# Approximate values from a learned model for real and hypothetical materials

non-crystalline Al₀.₅₁Y₀.₂₃P₀.₂Zr₀.₀₆O₁.₇₃ by ML-r2SCAN+rVV10 (remark: a learned potential made the glass) → mass density 3.67 g cm⁻³
Al₈LaSr₃ in R3m, #160 by ML-r2SCAN → estimated bandgap energy 0.00 eV